Estimated by a model fitted to DFT

When the Al_Si-Sn_C pair in 4H-SiC (space group P63mc) is calculated with ML-estimated HSE06, the defect-pair binding energy for Al_Si(-1) + Sn_C(+2) → Al_Si–Sn_C(+1) is 1.51 eV.

We ran ML-HSE06 on the Br_Ge-P_Ge pair in SiGe, ordered as zinc blende (the real alloy is random) (remark: shallow levels aren't counted) and found that its ε(+2/0) referenced to the valence band edge is 0.7 eV.

When the 1NN complex of the Sr-on-Sn substitution with Se occupying one O site in rutile SnO2 is calculated with ML-estimated HSE06 (remark: shallow levels aren't counted), the 0/-2 level relative to the VBM is 2.05 eV.

We ran ML-estimated HSE06 on substitutional Be on the Zr site and Ti occupying one Zr site on neighbouring sites in monoclinic ZrO2 (remark: shallow levels aren't counted) and found that its transition level above valence band (-2/-3) is 4.17 eV.

When the nearest-neighbour configuration of Fe substituting for Si and Mg substituting for Si in beta-Si3N4 is calculated with surrogate HSE06 (remark: shallow levels aren't counted), the energy of the -1/-2 transition below the conduction band bottom is 4.19 eV.

When As on O's site next to Y on Al's site in α-Al2O3 is calculated with surrogate HSE06 (remark: shallow levels aren't counted), the +2/+1 charge-state transition energy above the VBM is 1.94 eV.

We ran ML-r2SCAN on interstitial Ni, q = +1 in monoclinic HfO2 and found that its long-range migration barrier is 2.63 eV.

We ran estimated HSE06 on a nearest-neighbor pair of an extra, interstitial Co atom and a Ti_Ca substitution in fluorite CaF2 and found that its binding energy (positive if they attract) (Ti_Ca(+2) + Co_i(+1) → Ti_Ca–Co_i(+3)) is -0.25 eV.

When sodium on the copper site paired with a Si_O substitution in cuprite (Cu2O) is calculated with surrogate HSE06, the binding energy (positive if they attract) (Fermi level at the conduction band's bottom) is -0.36 eV.

We ran ML-predicted HSE06 on zirconium on the hafnium site next to interstitial potassium in hafnon, HfSiO4 (remark: shallow levels aren't counted) and found that its position of the 0/-1 level above the VBM is 6.5 eV.

We ran surrogate HSE06 on a complex of C at a site normally held by O and one N atom in place of a host O atom at nearest-neighbour separation in rock-salt MgO and found that its reaction energy gain for C_O(0) + N_O(-1) → C_O–N_O(-1) is 0.79 eV.

We ran surrogate HSE06 on C_int in charge state 0 in ZnSe (space group F-43m) (zinc-blende) and found that its migration barrier is 1.11 eV.